Estimates, from a fitted model

For comparison, MnSi$_5$O$_5$ has an ML-estimated atomic volume of 13.93 Å³.
So the ML-estimated volume per atom of In9Rh2 is 25 Å³.
# ML-estimated volume per atom of Sr$_{0.2}$Sc$_{0.8}$N: 12.70 Å³ per atom
The tabulated ML-estimated volume per atom of BiNbTm$_4$SrO$_{11}$ is 13.89 Å³.
Property summary for CrKF$_4$: ML-estimated volume per atom, 14.5 Å³.
Assume the ML-estimated atomic volume of RbCoP4S12 is 23.8 Å³ per atom.
By comparison, the ML-estimated volume per atom of BaSi3RuO9 is 13.65 Å^3.
In$_7$Sm$_5$Li$_2$; ML-estimated volume per atom V₀; 25.4 Å³ per atom
The ML-estimated volume per atom of EuCsSi, for what it's worth, is 35.3 Å³.